Estimated by a model fitted to DFT

Calculations on mobile interstitial F, q = -1 in SrTiO3 (tetragonal) with ML-r2SCAN yield a diffusion barrier of 1.02 eV.
Calculations on interstitial Be next to interstitial Cl in diamond cubic Si with ML-estimated HSE06 yield a stabilization energy of the pair in Be_i(0) + Cl_i(0) → Be_i–Cl_i(0) of 1.14 eV.
With estimated HSE06, we obtain for the first-neighbour pair formed by P at a site normally held by C and the Pd-on-C substitution in 4H-SiC (remark: shallow levels aren't counted) a ε(+2/+1) referenced to the valence band edge of 0.89 eV.
Calculations on B(i)^+1 in HfO2 in Pca21 (polar orthorhombic) with surrogate r2SCAN yield a kinetic barrier to long-range diffusion of 1.2 eV.
With estimated HSE06, we obtain for the first-neighbour pair formed by one Ba atom in place of a host Ga atom and the Mo_Ga substitutional defect in β-Ga2O3 in C2/m (remark: shallow levels aren't counted) a +2/+1 charge-state transition energy above the VBM of 1.76 eV.
With ML-predicted HSE06, we obtain for K occupying one Ga site immediately neighbouring Sn on the Ga sublattice in hexagonal GaN a pair binding energy at total charge +2 of -0.12 eV.
Calculations on a nearest-neighbor pair of a P_C substitution and substitutional gold on the carbon sublattice in C in Fd-3m with ML-predicted HSE06 (remark: shallow levels aren't counted) yield a transition level above valence band (0/-1) of 2.94 eV.
With ML-predicted HSE06, we obtain for the 1NN complex of the Zn-on-Mg substitution with F at a site normally held by O in rock-salt MgO a binding energy (positive if they attract) (between neutral defects) of 1.17 eV.
Calculations on Sn on Al's site next to interstitial H in B3 AlAs with ML-predicted HSE06 yield an energy gain upon Sn_Al(+1) + H_i(+1) → Sn_Al–H_i(+2) of -0.38 eV.
With ML-predicted HSE06, we obtain for substitutional B on the Si site paired with the Se-on-O substitution at nearest-neighbour distance in α-quartz SiO2 a neutral binding energy of 2.38 eV.
With ML-estimated HSE06, we obtain for Ge on Zn's site next to interstitial Zn in zincite (ZnO) (remark: shallow levels aren't counted) a ε(+4/+2) measured down from the conduction band edge of 1.37 eV.
Calculations on the Ge_In-Li_i pair in bixbyite In2O3 with surrogate HSE06 yield a binding energy with pair and constituents neutral of -0.17 eV.
Calculations on the Se_O-Y_Hf complex in Hf0.5Zr0.5O2 in hafnia's polar orthorhombic form, with Hf and Zr in alternate (001) planes with ML-predicted HSE06 (remark: shallow levels aren't counted) yield a transition level above valence band (-1/-3) of 5.51 eV.
With ML-HSE06, we obtain for the K_Zr substitutional defect with interstitial Cl as its nearest neighbour in monoclinic ZrO2 (remark: shallow levels aren't counted) a transition level for +1/0 relative to the VBM of 0.88 eV.
With ML-predicted r2SCAN, we obtain for Mo on interstitial sites, q = +4 in InP (zinc-blende) a migration barrier of 1.88 eV.
Calculations on a complex of substitutional F on the As site and substitutional S on the As site at nearest-neighbour separation in zinc-blende GaAs in F-43m with ML-HSE06 yield an energy gain upon F_As(+2) + S_As(+1) → F_As–S_As(+3) of -0.31 eV.